Estimated by a model fitted to DFT

ML-estimated r2SCAN gives Cl migration by the interstitial mechanism in Y2O3 (Ia-3) (bixbyite, charge +3) a hopping barrier for long-range diffusion of 2.1 eV. estimated HSE06 predicts that a single Cr interstitial and an extra Cu atom between lattice sites side by side in cubic Sc2O3 (Ia-3) has a pair binding energy for a Fermi level at mid-gap of 0.04 eV. ML-HSE06 gives substitutional P on the O sublattice paired with Sr in place of one Al atom in θ-Al2O3 (remark: shallow levels aren't counted) a depth of the +3/+2 level below the CBM of 5.24 eV. ML-estimated HSE06 gives the F_As-P_As complex in zinc-blende AlAs (F-43m) a charge-conserving binding energy for F_As(-2) + P_As(0) → F_As–P_As(-2) of 0.36 eV. estimated HSE06 predicts that Nb on the B site paired with a Mn_i interstitial in hexagonal BN (remark: shallow levels aren't counted) has a transition level above valence band (+2/+1) of 1.66 eV. estimated HSE06 predicts that La substituting for Hf next to an interstitial Be atom in monoclinic HfO2 has a pair binding energy (La_Hf(-1) + Be_i(-2) → La_Hf–Be_i(-3)) of 0.02 eV. ML-HSE06 gives Ga on Zn's site next to interstitial Fe in InGaZnO4 (P2/m) (an ordered alloy) (remark: shallow levels aren't counted) a ε(+3/+2) above the valence band maximum of 1.22 eV. ML-estimated HSE06 predicts that Co at an interstitial site adjacent to the S_Si substitutional defect in 4H-SiC (remark: shallow levels aren't counted) has a ε(+2/+1) referenced to the valence band edge of 1.19 eV. surrogate HSE06 predicts that the nearest-neighbour pair of a single Na interstitial and Zn occupying one Mo site in 2H-MoS2 has an equilibrium binding energy at the valence band's top of 0.38 eV. ML-estimated HSE06 gives Cu on Hf's site next to Te on O's site in HfZrO4 (Pc) (an ordered alloy) (remark: shallow levels aren't counted) a E_C − ε(0/-1) of 3.15 eV. ML-estimated r2SCAN gives Si migration by the interstitial mechanism in WS2 (P63/mmc) (bulk 2H, charge +2) a rate-limiting migration barrier of 1.28 eV. ML-estimated HSE06 gives Fe at an interstitial site paired with Bi on the Si sublattice at nearest-neighbour distance in c-Si a binding energy (positive if they attract) (between neutral defects) of 0.09 eV.